Compound, Method, Interfacial energy [J m⁻²]
RhO2 on ZnO(0001), ML-r²SCAN, 1.37
AlSb(001)–NiGa interface, ML-r²SCAN, 0.76
Ge(110)–CoSn2 interface, ML-r²SCAN, 0.66
AlSb(110)–Ni3B interface, ML-r²SCAN, 0.66
AlSb(001)–HfRh interface, ML-r²SCAN, 0.32
C49-TiSi2 on Ga2AsP(110), ML-r²SCAN, 1.02
CdTe(001)–TaSn2 interface, ML-r²SCAN, 0.77
AlAs(001)–Ca interface, ML-r²SCAN, -2.25
"Si(110)–LaZn interface, with Ga segregation", ML-r²SCAN, -0.50
F-terminated diamond(001)–Hf3Ge2 interface, ML-r²SCAN, -2.15
AlP(110)–TaIr interface, ML-r²SCAN, 1.14
PdGe on AlSb(001), ML-r²SCAN, 0.39
CdZnTe2(110)–Rh2Si interface, ML-r²SCAN, 1.12
GaSb(110)–IrO2 interface, ML-r²SCAN, -2.37
RuSb on AlP(001), ML-r²SCAN, 0.88
ZnSe(001)–SnP3 interface, ML-r²SCAN, 0.64
"Y3Ga5 on Si(110), with segregated Ag", ML-r²SCAN, 0.59
Hf3Rh5 on SiGe(110), ML-r²SCAN, 0.33
O-terminated diamond(001)–PtSn4 interface, ML-r²SCAN, -1.63
Ti on CdS(10-10), ML-r²SCAN, -1.65
Ge(111)–WN interface, ML-r²SCAN, -0.86
ZnO(0001)–NiAl interface, ML-r²SCAN, -1.81
diamond(110)–ScAg interface, ML-r²SCAN, 2.65
Ta5B6 on GaN(0001), ML-r²SCAN, 1.57
HfPt3 on O-terminated diamond(001), ML-r²SCAN, -1.58
AlAs(110)–RhTe interface, ML-r²SCAN, 0.42
GaN(000-1)–ErPt3 interface, ML-r²SCAN, 1.16
Hf2Ga on diamond(111), ML-r²SCAN, 2.46
HfMo2 on Ga2AsSb(001), ML-r²SCAN, 0.42
BAs(110)–Ti2AlN interface, ML-r²SCAN, -0.39
F-terminated diamond(111)–Sc3CoC4 interface, ML-r²SCAN, -5.15
ScGa2 on Cd2SeTe(001), ML-r²SCAN, -0.02